Surrogate-model predictions for materials that may not exist:

[ML-r²SCAN+rVV10] FeCr2Te4 (space group C2/m): plasma frequency = 1.6 eV
[ML-r²SCAN+rVV10] rock-salt CdO(100) on top of orthorhombic IrGe(001) (remark: this method failed a lab check): work of separation = 1.6 J/m²
[ML-r²SCAN] Hg6ReZn3Se4S7(011) surface (space group P-1): surface energy = 0.2 J/m2
[ML-PBEsol] AlPt2Ac (space group Pnma): shear modulus = 30 GPa